Output of a DFT surrogate for real and hypothetical materials (not calculations):

## Nd4Sb3O4 [Cc]
ML-r2SCAN+rVV10 results
remark: 4f levels left out
predicted bandgap: 0.00 eV

## ZrSc3In5Pd2 [P-3c1]
ML-r2SCAN meta-GGA results
predicted bandgap: 0.00 eV

## uranyl sulphate (UO2(SO4)) [P21/c]
ML-TASK results
predicted bandgap: 2.84 eV

## K2PuCuCl7 [Cmce]
ML-r2SCAN+U+rVV10 results
predicted bandgap: 0.48 eV

## Rb3PaO4 [Cmmm]
ML-r2SCAN meta-GGA results
predicted bandgap: 2.89 eV

## BaPtSb2Ge [I4mm]
ML-r2SCAN meta-GGA results
predicted bandgap: 0.00 eV

## AcRhSi3 [C2/m]
ML-r2SCAN meta-GGA results
predicted bandgap: 0.00 eV

## Sn2GeO6 [P212121]
ML-r2SCAN+rVV10 results
predicted bandgap: 2.15 eV